Every entry in this file is a machine-learned estimate of what the listed functional would return, not a calculated or measured result. Some random noise has been added.

The value we adopt for the surrogate DFT-HSE06 binding energy (positive if they attract) (between neutral defects) of the yttrium-sodium pair (Y(In)–Na(i)) in cubic In2O3 is 0.37 eV.
Turning to the (W_i + As_N) complex in h-BN (P63/mmc), the surrogate DFT-HSE06 binding energy (positive if they attract) (between neutral defects) amounts to 0.3 eV.
Applied to a Nb dopant on a Zn site next to a Hf dopant on a Zn site in cubic zinc selenide, surrogate DFT-HSE06 gives the association energy (neutral defects, positive = bound) as 1.5 eV.
System: an O vacancy complexed with an interstitial C atom (V_O–Cᵢ) in cubic yttrium oxide (Ia3̄); functional: surrogate DFT-HSE06; E_b (isolated defects minus complex) for neutral pair from neutral constituents: 5.12 eV.
Method: surrogate DFT-HSE06; property: binding energy (positive if they attract) (between neutral defects); structure: Sb on O's site next to interstitial Pd in rhombohedral LaAlO3 (R-3c); value: about 3.8 eV.
